Q: What does ML-HSE give for orthorhombic CuInSiS4 (Cmcm)?
A: The estimated band gap is 1.84 eV.